These calculated values have been blurred a little, so none is exact

1. polar orthorhombic HfO2, Si on Hf's site next to Zr on Hf's site: approximate HSE06 binding energy (positive if they attract) (Si_Hf(-2) + Zr_Hf(0) → Si_Hf–Zr_Hf(-2)) -0.24 eV
2. 4H-SiC, one Ti atom in place of a host Si atom as a nearest neighbour of Cl at a site normally held by C: approximate HSE06 binding energy for all-neutral constituents 1.08 eV
3. bulk hexagonal BN, complex of a single B vacancy and the Be-on-B substitution at nearest-neighbour separation: approximate HSE06 (remark: Be_B–v_B(-4) may not be converged; Be_B–v_B can rearrange into a lower defect; v_B(-3) may not be converged; v_B can rearrange into a lower defect) Fermi-level-dependent binding energy at the conduction band's bottom -1.48 eV
4. Hf0.5Zr0.5O2 in hafnia's polar orthorhombic form, with Hf and Zr in alternate (001) planes, Y on the Zr sublattice and F on the O sublattice on neighbouring sites: approximate HSE06 neutral binding energy 5.11 eV
5. β-Si3N4 [P63/m], O_N-H_i pair: approximate HSE06 binding energy with the Fermi level at the valence band's top -0.85 eV
6. zinc-blende InP [F-43m], N at a site normally held by P with the P_In substitutional defect as its nearest neighbour: approximate HSE06 equilibrium binding energy at mid-gap 0.1 eV
7. wurtzite GaN [P63mc], nearest-neighbour configuration of the Li-on-Ga substitution and a vacancy on the N sublattice: approximate HSE06 binding energy with the Fermi level at the valence band's top 1.89 eV
8. monoclinic ZrO2, Y at a site normally held by Zr next to Ta at a site normally held by Zr: approximate HSE06 Fermi-level-dependent binding energy at the conduction band's bottom 0.3 eV
9. wurtzite ZnO, nearest-neighbor pair of N substituting for O and Cl at an O site: approximate HSE06 pair binding energy at total charge +1 0.33 eV
10. rock-salt MgO, 1NN complex of the Ti_Mg substitutional defect with a single B atom replacing Mg: approximate HSE06 (remark: B_Mg–Ti_Mg can rearrange into a lower defect) binding energy for B_Mg(+1) + Ti_Mg(+2) → B_Mg–Ti_Mg(+3) -0.03 eV
11. crystalline InGaZnO4, with Ga and Zn ordered in rows, N substituting for O immediately neighbouring the O monovacancy: approximate HSE06 pair binding energy for a Fermi level at mid-gap 0.39 eV
12. corundum (Al2O3), one O atom in an interstitial position paired with the Ga-on-Al substitution at nearest-neighbour distance: approximate HSE06 binding energy (positive if they attract) (between neutral defects) 0.04 eV